Estimates, from a fitted model

ML-estimated fundamental gap [electron-volts]
TiNa$_{3}$LiS$_{4}$ (P$\bar{4}$3m), 2.9
Ba2HgTaO6, 3.3
NaH$_{3}$S$_{2}$O$_{6}$ (P2$_{1}$/c), 6.6
In$_{0.1}$Ga$_{0.9}$Sb, 0.63
CdSb$_{5.7}$Bi$_{0.3}$S$_{8}$I$_{4}$, 1.7
Cs$_{0.95}$K$_{0.05}$EuBr$_{3}$, 2.9
WGdNaS$_{4}$, 1.4
K$_{0.8}$Cs$_{1.2}$NaCl$_{3}$, 7.8
Ba$_{3}$YAl$_{0.7}$In$_{0.3}$S$_{6}$, 3.1
Si$_{0.9}$Sn$_{0.1}$, 0.9
Cs3Dy0.68In1.32Br9, 3.7
CrI1.5Cl1.5, 1.4
Eu$_{4}$Cu$_{3}$LaO$_{12}$, 1.4
GeS3, 2.7
CoIrO3, 1.0
Ta$_{2}$NaPS$_{10}$, 2.0